Estimates for ideal, clean interfaces

Crystal; Method; Remark; Ideal work of separation [J/m²]
Gd2BiO2(103) (I4/mmm) with a TiGa3(001) (I4/mmm) overlayer; ML-predicted r2SCAN+rVV10; -; 1.7
P(010) (Cmce) with a CaSnO3(10-14) (R-3) overlayer; ML-predicted r2SCAN+rVV10; -; 0.4
CoGe2(110) (Cmce) with a Hf(10-11) (P63/mmc) overlayer; ML-predicted r2SCAN+rVV10; -; 4.3
C2/c BiVO4(110) on P63/mmc BN(0001); ML-predicted r2SCAN+rVV10; -; 0.3
Sr2Si(010) (Pnma) with a Li3Sb(111) (Fm-3m) overlayer; ML-predicted r2SCAN+rVV10; -; 0.9
CaCd2Sb2(0001) (P-3m1) with a WC(10-10) (P-6m2) overlayer; ML-predicted r2SCAN+rVV10; this method failed a lab check: work of separation; 1.3
Fm-3m Pt(100) on I4/mmm VNi3(001); ML-predicted r2SCAN+rVV10; -; 5.9
CaO(100) (Fm-3m) with a TmOI(001) (P4/nmm) overlayer; ML-predicted r2SCAN+rVV10; -; 0.3
Fm-3m TbTe(100) on R-3m CuRhO2(01-12); ML-predicted r2SCAN+rVV10; this method failed a lab check: work of separation; 2.1
Ibam Ba2ZnAs2(010) on P-3m1 MgBr2(0001); ML-predicted r2SCAN+rVV10; -; 0.3
Tl(0001)/LiCl(110) interface; ML-predicted r2SCAN+rVV10; this method failed a lab check: a work of adhesion's change between two substrates; 0.3
Ca2Si(001) (Pnma) with an AlF3(01-12) (R-3c) overlayer; ML-predicted r2SCAN+rVV10; -; 0.8
PdCu3(111) (Pm-3m) with a W2C(010) (Pbcn) overlayer; ML-predicted r2SCAN+rVV10; -; 4.1
Re(0001) (P63/mmc) with an YSi2(10-11) (P6/mmm) overlayer; ML-predicted r2SCAN+rVV10; -; 3.6
LaAlO3(10-14) (R-3c) with a MgSc2S4(110) (Fd-3m) overlayer; ML-predicted r2SCAN+rVV10; -; 1.5
TmMg(110) (Pm-3m) with a Hf3AlN(021) (Cmcm) overlayer; ML-predicted r2SCAN+rVV10; -; 2.8